Neural-network predictions for real and hypothetical materials (not first-principles results).

the BaHf0.75Ge0.25O3–SrSnO3 heterointerface grown on SrTiO3(001) was studied in an ML model of a dielectric-dependent hybrid + spin-orbit coupling (remark: this method failed a lab check), where its valence band lineup (BaHf0.75Ge0.25O3 measured from SrSnO3) equals 0.45 eV.
the La0.5Y0.5ScO3–BaTiO3 heterointerface grown on SrTiO3(001) was studied in an ML model of a dielectric-dependent hybrid + spin-orbit coupling (remark: this method failed a lab check), where its valence band lineup (La0.5Y0.5ScO3 measured from BaTiO3) equals -0.24 eV.
Within an ML model of a dielectric-dependent hybrid + spin-orbit coupling, La0.5Y0.5ScO3/Na0.5Ag0.5TaO3 on K0.5Na0.5NbO3(001) (remark: this method failed a lab check) is found to have a valence band lineup (La0.5Y0.5ScO3 measured from Na0.5Ag0.5TaO3) of -0.45 eV.
BaSnO3/Sr0.5Pb0.5Sn0.5Ge0.5O3 on KTaO3(001) was studied in an ML model of a dielectric-dependent hybrid + spin-orbit coupling (remark: this method failed a lab check), where its valence band lineup (BaSnO3 measured from Sr0.5Pb0.5Sn0.5Ge0.5O3) equals -1.18 eV.
Within an ML model of a dielectric-dependent hybrid + spin-orbit coupling, the LaAl0.75Sc0.25O3–PbZr0.25Ge0.75O3 heterointerface grown on KTa0.75Nb0.25O3(001) (remark: this method failed a lab check) is found to have a valence band lineup (LaAl0.75Sc0.25O3 measured from PbZr0.25Ge0.75O3) of -0.82 eV.
the BaSn0.5Ti0.5O3–K0.5Ag0.5TaO3 heterointerface grown on SrTiO3(001) was studied in an ML model of a dielectric-dependent hybrid + spin-orbit coupling (remark: this method failed a lab check), where its valence band lineup (BaSn0.5Ti0.5O3 measured from K0.5Ag0.5TaO3) equals -0.50 eV.
Sr0.5Pb0.5SnO3/BaTi0.75Ge0.25O3 on SrTiO3(001) was studied in an ML model of a dielectric-dependent hybrid + spin-orbit coupling (remark: this method failed a lab check), where its valence band lineup (Sr0.5Pb0.5SnO3 measured from BaTi0.75Ge0.25O3) equals 0.47 eV.
Within an ML model of a dielectric-dependent hybrid + spin-orbit coupling, the BaTiO3–LaScO3 heterointerface grown on SrTiO3(001) (remark: this method failed a lab check) is found to have a valence band lineup (BaTiO3 measured from LaScO3) of 0.22 eV.
the β-Al1.5In0.5O3–β-Al0.5In0.5GaO3 heterointerface grown on β-Al0.25Ga1.75O3(−201) was studied in an ML model of a dielectric-dependent hybrid + spin-orbit coupling (remark: this method failed a lab check), where its valence band lineup (β-Al1.5In0.5O3 measured from β-Al0.5In0.5GaO3) equals -0.46 eV.
the β-Ga2O3–β-Al0.75In0.5Ga0.75O3 heterointerface grown on β-AlGaO3(010) was studied in an ML model of a dielectric-dependent hybrid + spin-orbit coupling (remark: this method failed a lab check), where its valence band lineup (β-Ga2O3 measured from β-Al0.75In0.5Ga0.75O3) equals -0.12 eV.
the Ba0.5Pb0.5SnO3–La0.5Y0.5ScO3 heterointerface grown on YSc0.25In0.75O3(001) was studied in an ML model of a dielectric-dependent hybrid + spin-orbit coupling (remark: this method failed a lab check), where its valence band lineup (Ba0.5Pb0.5SnO3 measured from La0.5Y0.5ScO3) equals 0.01 eV.
the SrZrO3–BiAl0.5Y0.5O3 heterointerface grown on PbSnO3(001) was studied in an ML model of a dielectric-dependent hybrid + spin-orbit coupling (remark: this method failed a lab check), where its valence band lineup (SrZrO3 measured from BiAl0.5Y0.5O3) equals -1.00 eV.